Estimated by a model fitted to DFT

{"formula": "TiAl(101)/C40-structured NbSi2(11−21) interface", "xc": "surrogate r2SCAN+rVV10", "remark": "this method has passed no lab check, and failed one on pairs that react", "work of interfacial separation per unit area [J/m^2]": 3.58}
{"formula": "P-3m1 MgBr2(0001) on C2/m Ga4GeO8(001)", "xc": "surrogate r2SCAN+rVV10", "interface separation energy [J/m^2]": 0.24}
{"formula": "CuZn(110)/rock salt-structured ZrN(110) interface", "xc": "surrogate r2SCAN+rVV10", "remark": "this method has passed no lab check, and failed one on pairs that react", "work of interfacial separation per unit area [J/m^2]": 2.59}
{"formula": "Pnnm Zr2Se(010) on P6/mmm MgB2(10-10)", "xc": "surrogate r2SCAN+rVV10", "interface separation energy [J/m^2]": 4.84}
{"formula": "P63/mmc Ti3AlC2(0001) on Pnma FeB(001)", "xc": "surrogate r2SCAN+rVV10", "interface separation energy [J/m^2]": 4.94}
{"formula": "C2/m CoGe(100) on Fm-3m Rb2SnCl6(100)", "xc": "surrogate r2SCAN+rVV10", "remark": "this method failed a lab check: work of separation", "interface separation energy [J/m^2]": 0.26}
{"formula": "Pm-3m VRh3(100) on Fm-3m K2Pt(111)", "xc": "surrogate r2SCAN+rVV10", "remark": "this method failed a lab check: work of separation", "interface separation energy [J/m^2]": 1.97}
{"formula": "Cmcm TiSi2(010) on Pbcn BiVO4(010)", "xc": "surrogate r2SCAN+rVV10", "remark": "this method failed a lab check: work of separation", "interface separation energy [J/m^2]": 2.13}
{"formula": "Fd-3m LaRh2(111) on R-3 La4Ti3O12(01-12)", "xc": "surrogate r2SCAN+rVV10", "remark": "this method failed a lab check: work of separation", "interface separation energy [J/m^2]": 2.35}
{"formula": "Cmcm YSi(111) on Fm-3m Co2FeAl(110)", "xc": "surrogate r2SCAN+rVV10", "interface separation energy [J/m^2]": 2.82}
{"formula": "Mg(0001)/anti-CdI2-structured Ta2C(0001) interface", "xc": "surrogate r2SCAN+rVV10", "remark": "this method has passed no lab check, and failed one on pairs that react", "work of interfacial separation per unit area [J/m^2]": 3.09}
{"formula": "Pm-3n V3Sn(100) on R-3 BaSnF6(01-12)", "xc": "surrogate r2SCAN+rVV10", "remark": "this method failed a lab check: work of separation", "interface separation energy [J/m^2]": 1.85}
{"formula": "P-3m1 NiTe2(0001) on I4/mcm Ta2Si(211)", "xc": "surrogate r2SCAN+rVV10", "interface separation energy [J/m^2]": 1.99}
{"formula": "I4/m Nb5Te4(110) on Pm-3m HoHg(100)", "xc": "surrogate r2SCAN+rVV10", "interface separation energy [J/m^2]": 1.89}
{"formula": "K(110) on Ta2C(01−12) (anti-CdI2 structure)", "xc": "surrogate r2SCAN+rVV10", "remark": "this method has passed no lab check, and failed one on pairs that react", "work of interfacial separation per unit area [J/m^2]": 1.05}
{"formula": "F-43m GaP(111)A on Fm-3m HgF2(111)", "xc": "surrogate r2SCAN+rVV10", "interface separation energy [J/m^2]": 2.55}
{"formula": "P63/mmc NiAs(10-10) on P213 RuGe(100)", "xc": "surrogate r2SCAN+rVV10", "remark": "this method failed a lab check: work of separation", "interface separation energy [J/m^2]": 2.21}
{"formula": "Pca21 HfO2(100) on I41/a CaZnF4(001)", "xc": "surrogate r2SCAN+rVV10", "interface separation energy [J/m^2]": 2.28}
{"formula": "CoAl(110)/aluminium diboride-structured YB2(10−11) interface", "xc": "surrogate r2SCAN+rVV10", "remark": "this method has passed no lab check, and failed one on pairs that react", "work of interfacial separation per unit area [J/m^2]": 3.03}
{"formula": "Fm-3m Ni(110) on F-43m ZnTe(100)", "xc": "surrogate r2SCAN+rVV10", "remark": "this method failed a lab check: work of separation", "interface separation energy [J/m^2]": 1.77}
{"formula": "Fm-3m Pb(111) on Pm-3m Ti3InN(100)", "xc": "surrogate r2SCAN+rVV10", "interface separation energy [J/m^2]": 1.91}
{"formula": "Pm-3n W(110) on Fm-3m NaCl(110)", "xc": "surrogate r2SCAN+rVV10", "remark": "this method failed a lab check: work of separation", "interface separation energy [J/m^2]": 0.73}
{"formula": "Fd-3m Si(100) on I-4 ZnGa2S4(100)", "xc": "surrogate r2SCAN+rVV10", "interface separation energy [J/m^2]": 1.56}
{"formula": "I-42d CuGaTe2(110) on Fm-3m RbI(110)", "xc": "surrogate r2SCAN+rVV10", "interface separation energy [J/m^2]": 0.21}